{"formula": "Br solute in Cu at 800 K", "xc": "ML-r2SCAN", "segregation free energy at grain boundaries (ΔF_seg) [eV]": -1.10}
{"formula": "S solute in Cu at 500 K", "xc": "ML-r2SCAN", "segregation free energy at grain boundaries (ΔF_seg) [eV]": -1.00}
{"formula": "Br in Rh at 500 K", "xc": "ML-r2SCAN", "segregation free energy at grain boundaries (ΔF_seg) [eV]": -1.43}
{"formula": "C solute in Ni at 500 K", "xc": "ML-r2SCAN", "segregation free energy at grain boundaries (ΔF_seg) [eV]": -0.82}
{"formula": "Br in hcp Co at 850 K", "xc": "ML-r2SCAN", "segregation free energy at grain boundaries (ΔF_seg) [eV]": -1.08}
{"formula": "Br solute in Ru at 750 K", "xc": "ML-r2SCAN", "segregation free energy at grain boundaries (ΔF_seg) [eV]": -1.55}
{"formula": "Mo solute in hcp Co at 550 K", "xc": "ML-r2SCAN", "segregation free energy at grain boundaries (ΔF_seg) [eV]": -0.25}
{"formula": "Cd in Co at 600 K", "xc": "ML-r2SCAN", "segregation free energy at grain boundaries (ΔF_seg) [eV]": -0.67}
{"formula": "Cd solute in Rh at 750 K", "xc": "ML-r2SCAN", "segregation free energy at grain boundaries (ΔF_seg) [eV]": -0.59}
{"formula": "Sr solute in Pt at 500 K", "xc": "ML-r2SCAN", "segregation free energy at grain boundaries (ΔF_seg) [eV]": -1.53}
{"formula": "Mn solute in Mo at 600 K", "xc": "ML-r2SCAN", "segregation free energy at grain boundaries (ΔF_seg) [eV]": -0.39}
{"formula": "O solute in Cu at 700 K", "xc": "ML-r2SCAN", "segregation free energy at grain boundaries (ΔF_seg) [eV]": -0.82}
{"formula": "B solute in W at 900 K", "xc": "ML-r2SCAN", "segregation free energy at grain boundaries (ΔF_seg) [eV]": -3.38}
{"formula": "Re in Cu at 750 K", "xc": "ML-r2SCAN", "segregation free energy at grain boundaries (ΔF_seg) [eV]": -0.26}
{"formula": "Ta in Al at 700 K", "xc": "ML-r2SCAN", "segregation free energy at grain boundaries (ΔF_seg) [eV]": -0.31}
{"formula": "Mg solute in Cu at 600 K", "xc": "ML-r2SCAN", "segregation free energy at grain boundaries (ΔF_seg) [eV]": -0.46}
{"formula": "Ge solute in Ni at 900 K", "xc": "ML-r2SCAN", "segregation free energy at grain boundaries (ΔF_seg) [eV]": -0.36}
{"formula": "Pd in Rh at 800 K", "xc": "ML-r2SCAN", "segregation free energy at grain boundaries (ΔF_seg) [eV]": -0.24}
{"formula": "Bi solute in Ag at 650 K", "xc": "ML-r2SCAN", "segregation free energy at grain boundaries (ΔF_seg) [eV]": -0.32}
{"formula": "Cd solute in Ir at 750 K", "xc": "ML-r2SCAN", "segregation free energy at grain boundaries (ΔF_seg) [eV]": -0.80}
{"formula": "Pd solute in Mo at 600 K", "xc": "ML-r2SCAN", "segregation free energy at grain boundaries (ΔF_seg) [eV]": -1.17}
{"formula": "Ca in Cu at 700 K", "xc": "ML-r2SCAN", "segregation free energy at grain boundaries (ΔF_seg) [eV]": -1.35}
{"formula": "O in Au at 850 K", "xc": "ML-r2SCAN", "segregation free energy at grain boundaries (ΔF_seg) [eV]": -0.34}
{"formula": "In solute in Rh at 650 K", "xc": "ML-r2SCAN", "segregation free energy at grain boundaries (ΔF_seg) [eV]": -0.53}